Estimates, from a fitted model

For each compound: ML-estimated energy gap [eV]; ML-estimated heat conductivity [W/m·K]
Ga2GeBaTe6, 0.92 0.64
NaSrYbS3, 2.76 2.03
Zn1.045Cu2.207Sn0.972Ge0.03S4, 1.51 4.06
Sr0.05Ca1.95ZnN2, 1.67 4.74
GeI1.8Br0.2 [P-3m1], 2.36 0.75
La2Hf2Te2O5, 1.83 2.66
MgSi2, 0.77 15.0
Na2Ga2SeS3, 3.24 1.91